Rough figures, taken from calculations and perturbed at random

Calculations on a Ti atom occupying a Hf lattice site (TiHf) in monoclinic hafnium(IV) oxide with approximate HSE06 yield a (+/0) charge transition level above the VBM of 0.39 eV.
Calculations on the Al–Hf complex (AlSi–HfSi) in α-quartz silicon(IV) oxide with approximate HSE06 (remark: the host may rearrange around Al_Si–Hf_Si(+1)) yield an association energy (positive if bound) for Al_Si• + Hf_Si× ⇌ (Al_Si–Hf_Si)• of -0.27 eV.
Calculations on the Ta–vacancy complex (TaHf–VHf) in ordered Hf0.5Zr0.5O2 in Pc, No. 7 (ordered arrangement of the alloy atoms) with approximate HSE06 (remark: Ta_Hf–v_Hf(-5) may not be converged; v_Hf can rearrange into a lower defect) yield an association energy (positive if bound) for Ta_Hf′ + V_Hf′′′′ ⇌ (Ta_Hf–V_Hf)′′′′′ of -0.08 eV.
With approximate HSE06, we obtain for the P–P complex (PC–PC) in 4H-carborundum an association energy (positive if bound) for P_C• + P_C• ⇌ (P_C–P_C)•• of -0.59 eV.
With approximate HSE06, we obtain for the Ge–Zn complex (GeAl–ZnAl) in α-aluminum(III) oxide an association energy (positive if bound) for Ge_Al• + Zn_Al• ⇌ (Ge_Al–Zn_Al)•• of -1.03 eV.
Calculations on the P–H complex (P_Si–H_i) in β-trisilicon tetranitride with approximate HSE06 yield an association energy (positive if bound) for E_F at midgap of 0.45 eV.
With approximate HSE06, we obtain for In on Si's site next to In on Si's site in diamond cubic Si in Fd-3m an association energy (positive if bound) for E_F at the CBM of -0.42 eV.
Calculations on Ca on Al's site next to Zn on Al's site in wurtzite AlN in P63mc with approximate HSE06 yield an association energy (positive if bound) for neutral pair from neutral constituents of 0.18 eV.
With approximate r2SCAN, we obtain for Ca migration by the vacancy mechanism in GaN in P63mc (wurtzite, on Ga's site, paired with a vacancy of Ga, charge -4) (remark: The guest and the vacancy have formal charges of one sign, so they may repel, and be kept together only by the definition) a migration energy barrier E_m parallel to the (0 0 1) plane of 2.26 eV.